In0.1875Ga0.8125As0.1875P0.8125/AlxGa1−xAs (x = 0.8125) heterojunction grown on GaAs(110) by ML-HSE06 + spin-orbit coupling (remark: this method failed a lab check) => CBM of Al0.8125Ga0.1875As relative to In0.1875Ga0.8125As0.1875P0.8125 0.02 eV
In0.75Ga0.25P0.8125Sb0.1875/InxAl1−xAs (x = 0.8125) heterojunction grown on In0.375Ga0.625As(001) by ML-HSE06 + spin-orbit coupling (remark: this method failed a lab check) => CBM of In0.8125Al0.1875As relative to In0.75Ga0.25P0.8125Sb0.1875 -0.22 eV
In0.6875Al0.0625Ga0.25As/ZnxCd1−xSe (x = 0.5625) heterojunction grown on GaAs(110) by ML-HSE06 + spin-orbit coupling (remark: this method failed a lab check) => CBM of Zn0.5625Cd0.4375Se relative to In0.6875Al0.0625Ga0.25As 0.15 eV
gallium antimonide/Hg0.3125Zn0.6875S0.6875Se0.3125 heterojunction grown on In0.25Ga0.75As(001) by ML-HSE06 + spin-orbit coupling (remark: this method failed a lab check) => CBM of Hg0.3125Zn0.6875S0.6875Se0.3125 relative to GaSb -0.64 eV
ZnSe0.5Te0.5/In0.625Ga0.375As0.75P0.25 on InP(110) by ML-HSE06 + spin-orbit coupling (remark: this method failed a lab check) => CBM of In0.625Ga0.375As0.75P0.25 relative to ZnSe0.5Te0.5 -0.82 eV
Si0.84375Ge0.15625/Si0.28125Ge0.59375Sn0.125 on GaAs(001) by ML-HSE06 + spin-orbit coupling (remark: this method failed a lab check) => CBM of Si0.28125Ge0.59375Sn0.125 relative to Si0.84375Ge0.15625 0.56 eV
InxAl1−xN (x = 0.25)/AlxGa1−xN (x = 0.25) heterojunction grown on ZnO(10−10) by ML-HSE06 + spin-orbit coupling (remark: this method failed a lab check) => CBM of Al0.25Ga0.75N relative to In0.25Al0.75N 0.13 eV
AlP/GaAs0.8125Sb0.1875 on GaAs(001) by ML-HSE06 + spin-orbit coupling (remark: this method failed a lab check) => CBM of GaAs0.8125Sb0.1875 relative to AlP 0.35 eV